Surrogate-model predictions

## sapphire (Al₂O₃), yttrium replacing aluminum adjacent to tellurium replacing oxygen
estimated HSE06 hybrid DFT results
binding energy (Te_O⁺ + Y_Al⁰ → (Te_O–Y_Al)⁺, isolated defects minus complex): 0.65 eV

## zincblende GaAs (F4̄3m, no. 216), phosphorus replacing gallium adjacent to magnesium replacing gallium
ML-HSE06 hybrid DFT results
binding energy (neutral defects, isolated defects minus complex): 1.31 eV

## tungstenite (WS₂) (P6₃/mmc, no. 194), tantalum replacing tungsten adjacent to scandium replacing tungsten
estimated HSE06 hybrid DFT results
binding energy (p-type limit, EF = Ev, isolated defects minus complex): -0.17 eV

## 4H-SiC, strontium replacing silicon adjacent to aluminum replacing silicon
ML-predicted HSE06 hybrid DFT results
binding energy (p-type limit, EF = Ev, isolated defects minus complex): 0.67 eV

## wurtzite GaN (P6₃mc, no. 186), hydrogen at an interstitial site adjacent to chlorine replacing nitrogen
ML-estimated HSE06 hybrid DFT results
binding energy (Cl_N²⁺ + Hᵢ⁺ → (Cl_N–Hᵢ)³⁺, isolated defects minus complex): -0.79 eV

## ferroelectric orthorhombic HfO₂, interstitial oxygen adjacent to lanthanum replacing hafnium
ML-predicted HSE06 hybrid DFT results
binding energy (neutral defects, isolated defects minus complex): 0.83 eV

## diamond-cubic Ge, oxygen at an interstitial site adjacent to a substitutional fluorine dopant
ML-predicted HSE06 hybrid DFT results
binding energy (F_Ge⁻ + Oᵢ⁰ → (F_Ge–Oᵢ)⁻, isolated defects minus complex): 1.12 eV

## Hf1 O4 Zr1 (Pc, no. 7), silicon replacing zirconium adjacent to magnesium replacing hafnium, ordered mixed crystal
ML-HSE06 hybrid DFT results
binding energy (neutral defects, isolated defects minus complex): 1.3 eV

## rocksalt MgO, antimony replacing magnesium adjacent to niobium replacing magnesium
surrogate HSE06 hybrid DFT results
binding energy (Nb_Mg⁰ + Sb_Mg⁺ → (Nb_Mg–Sb_Mg)⁺, isolated defects minus complex): 0.57 eV

## beta-Ga2O3 (C2/m), interstitial Cu next to interstitial Ga
estimated HSE06 hybrid DFT results
binding energy (Cuᵢ⁺ + Gaᵢ⁺ → (Cuᵢ–Gaᵢ)²⁺, isolated defects minus complex): 1.03 eV

## cubic Sc₂O₃ (Ia3̄, no. 206), strontium replacing scandium adjacent to indium replacing scandium
estimated HSE06 hybrid DFT results
binding energy (neutral defects, isolated defects minus complex): 0.19 eV

## cubic diamond (C), oxygen at an interstitial site adjacent to interstitial carbon
ML-estimated HSE06 hybrid DFT results
binding energy (Cᵢ⁰ + Oᵢ⁰ → (Cᵢ–Oᵢ)⁰, isolated defects minus complex): 3.45 eV

## low quartz (SiO₂), sulfur replacing oxygen adjacent to fluorine replacing oxygen
estimated HSE06 hybrid DFT results
binding energy (neutral defects, isolated defects minus complex): 0.53 eV

## molybdenite (MoS₂) (P6₃/mmc, no. 194), missing sulfur atom adjacent to tin replacing molybdenum
surrogate HSE06 hybrid DFT results
binding energy (EF = Ev + Eg/2, isolated defects minus complex): 0.81 eV

## wurtzite BeO (P63mc), Fe on Be's site next to interstitial N
surrogate HSE06 hybrid DFT results
binding energy (Fe_Be⁺ + Nᵢ²⁺ → (Fe_Be–Nᵢ)³⁺, isolated defects minus complex): -1.4 eV

## Ga1 In1 O4 Zn1 (P2/m, no. 10), selenium replacing oxygen adjacent to calcium replacing gallium, ordered mixed crystal
estimated HSE06 hybrid DFT results
binding energy (Ca_Ga⁺ + Se_O²⁺ → (Ca_Ga–Se_O)³⁺, isolated defects minus complex): 2.26 eV

## zinc-blende ZnS (F-43m), Al on Zn's site next to Si on S's site
ML-estimated HSE06 hybrid DFT results
binding energy (neutral defects, isolated defects minus complex): 2.59 eV

## diamond cubic Si (Fd3̄m, no. 227), substitutional platinum dopant adjacent to a substitutional germanium dopant
ML-HSE06 hybrid DFT results
binding energy (neutral defects, isolated defects minus complex): 0.1 eV

## zircon (ZrSiO₄), interstitial zirconium adjacent to cadmium replacing silicon
estimated HSE06 hybrid DFT results
binding energy (Cd_Si²⁻ + Zrᵢ⁴⁺ → (Cd_Si–Zrᵢ)²⁺, isolated defects minus complex): 3.7 eV

## alpha-SnO (P4/nmm), As on O's site next to interstitial Cl
ML-estimated HSE06 hybrid DFT results
binding energy (As_O⁻ + Clᵢ⁺ → (As_O–Clᵢ)⁰, isolated defects minus complex): 0.64 eV

## antiferrodistortive SrTiO₃, silicon replacing titanium adjacent to beryllium replacing strontium
ML-estimated HSE06 hybrid DFT results
binding energy (neutral defects, isolated defects minus complex): 0.03 eV

## hexagonal La2O3 (P-3m1), Be on La's site next to Mg on La's site
surrogate HSE06 hybrid DFT results
binding energy (neutral defects, isolated defects minus complex): 0.77 eV

## bixbyite In₂O₃ (Ia3̄, no. 206), zinc replacing indium adjacent to sulfur replacing oxygen
ML-estimated HSE06 hybrid DFT results
binding energy (S_O²⁺ + Zn_In⁻ → (S_O–Zn_In)⁺, isolated defects minus complex): 1.71 eV

## wurtzite ZnO (P63mc), Cu on Zn's site next to Cu on Zn's site
ML-estimated HSE06 hybrid DFT results
binding energy (neutral defects, isolated defects minus complex): 0.19 eV